Predictions of a model fitted to DFT for possibly hypothetical materials (not calculations)

We ran ML-r²SCAN on a learned potential's paths on V(O) migration in Cd₂OS [I4̄2d, No. 122] (ion charge: -2, path: the easiest) and found that its migration barrier is 1.56 eV.
When Vac(Zn) migration in Zn₂VO₄ [I4₁/amd, No. 141] (ion charge: 2, path: the easiest) is calculated with ML-r²SCAN+U on a learned potential's paths, the migration barrier is 0.39 eV.
When Rb₂BeF₄ (rubidium fluoroberyllate) [P312, No. 149] is calculated with ML-DFT (r2SCAN), the bulk modulus is 31.3 GPa.
When Fm-3m LiCl(100) on Pbcm BaO(100) is calculated with ML-r²SCAN+rVV10 with HSE06 band edges, the valence offset (film less substrate) is -2.55 eV.
We ran an ML model of an optimally tuned hybrid with spin-orbit coupling on BaAg₂GeS₄ [I4̄2m, No. 121] and found that its estimated band gap is 2.03 eV.
We ran ML-DFT (r2SCAN) on BaRhSb₂ [Cmcm, No. 63] and found that its shear modulus is 29.9 GPa.
We ran ML-DD-RSH-CAM with spin-orbit coupling on YFe₂Ge₂BiS₅ [P6₃, No. 173] and found that its estimated band gap is 1.48 eV.
We ran an ML model of a dielectric-dependent hybrid + spin-orbit coupling on the β-AlGaO₃/β-In₀.₂₅Ga₁.₇₅O₃ heterojunction grown on β-Al₁.₂₅In₀.₅Ga₀.₂₅O₃(001) (remark: this method failed a lab check) and found that its electron barrier from the first layer into the second is -1.03 eV.
We ran ML-DFT (r2SCAN) on crystalline Ag3Cu on amorphous HfO2 with 4.5 O/nm² between them (remark: a learned potential made the glass; this method failed a lab check) and found that its effective work function is 5.99 eV.
When ZrMg₂TiN₄ [I4̄2m, No. 121] is calculated with ML-DFT (r2SCAN), the electronic permittivity by r2SCAN is 5.90.
We ran ML-r²SCAN with HSE06 band edges on K on Mg's site in K6MgCl8 [I4/mmm] (in the growth that favours it most) (remark: further charges may be stable) and found that its formation energy with Fermi level in mid gap is 0.35 eV.
We ran ML-r²SCAN+rVV10 with HSE06 band edges on monolayer Bi2Te3 on MoSi2(110) (remark: this method failed a lab check) and found that its electron barrier is -0.73 eV.
We ran ML-DFT (r2SCAN) on the (101̄2) surface of YCu₃Ge₂ [P3̄m1, No. 164] and found that its surface energy is 1.06 J/m².
When amorphous Ge16As15Se69 is calculated with ML-hybrid DFT (HSE06) (remark: a learned potential made the glass), the estimated gap without tail states is 2.36 eV.
When As₂S₃ (arsenious sulfide) [Ia3̄, No. 206] is calculated with ML-hybrid DFT (HSE06), the estimated band gap is 2.61 eV.
We ran ML-r²SCAN+rVV10 on C₁₁H₁₃N₂O₅VZn [P2₁, No. 4] and found that its hole mass is 7.9 m_e.
We ran ML-hybrid DFT (HSE06) on the (100) surface of Os2HfSn [Fm-3m] (from the bulk band edges) and found that its ionization potential is 3.49 eV.
When Rb2PbF6 [Fm-3m] is calculated with ML-hybrid DFT (HSE06), the electronic permittivity is 2.02.
When Gd₃IrGe₂ [I4/mmm, No. 139] is calculated with ML-r²SCAN+rVV10, the energy of formation is -0.89 eV per atom.
When NaReH₁₆C₁₁O₉ [Pbam, No. 55] is calculated with ML-DFT (r2SCAN), the shear modulus is 7.8 GPa.
When the (021) surface of BaLaAgTe₂S [Cmcm, No. 63] (from the bulk band edges) is calculated with ML-hybrid DFT (HSE06), the ionization potential is 5.60 eV.
When monolayer GaS on 1T-TaSe2 is calculated with ML-r²SCAN+rVV10 with HSE06 band edges (remark: this method failed a lab check), the electron barrier is 1.41 eV.
We ran ML-HSE06 on a learned potential's paths on Ni migration by the vacancy mechanism in Ni4SbP10 [R3m] (charge: 1, path: the easiest) and found that its migration barrier is 2.15 eV.
When Bi(0001) on a FeB-structured TiB(101) substrate is calculated with ML-r²SCAN+rVV10 (remark: this method failed a lab check), the work of separation is 1.42 J/m².
We ran ML-r²SCAN+rVV10 on monolayer ZrS3 on Mg(10-10) and found that its unrelaxed work of separation is 2.45 J/m².
When the crystalline Nb₃W/amorphous HfO₂ interface, with 2 O/nm² at the interface is calculated with ML-DFT (r2SCAN) (remark: a learned potential made the glass), the unrelaxed work of separation is 3.21 J/m².
When antisite tungsten on the zinc sublattice in Ba₂ZnWO₆ (barium zinc tungstate) [I4/m, No. 87] (under the most favorable growth conditions for the defect) is calculated with ML-r²SCAN with HSE06 band edges (remark: further charges may be stable), the formation energy with Fermi level in mid gap is -2.34 eV.
We ran an ML model of a dielectric-dependent hybrid + spin-orbit coupling on the AgTa₀.₇₅Nb₀.₂₅O₃/CaTi₀.₇₅Ge₀.₂₅O₃ heterojunction grown on KTaO₃(001) (remark: this method failed a lab check) and found that its electron barrier from the first layer into the second is 0.34 eV.
We ran ML-r²SCAN+rVV10 on the (20-3) surface of Cs5RbIn2Bi2As2 [C2/m] and found that its surface energy is 0.25 J/m².
We ran ML-DFT (r2SCAN) on Sr₂Ge (distrontium germanide) [Pnma, No. 62] and found that its mean lattice thermal conductivity with one isotope of each element at 300 K by the Boltzmann equation in r2SCAN is 1.18 W/(m K).
When amorphous La62N20Pt18 is calculated with ML-DFT (r2SCAN) (remark: a learned potential made the glass; the modulus is about 15% above a fully relaxed glass's), the Young's modulus is 42.8 GPa.
We ran ML-r²SCAN+rVV10 on bilayer Sb₂S₃ (remark: this method failed a lab check) and found that its work of separation is 0.291 J/m².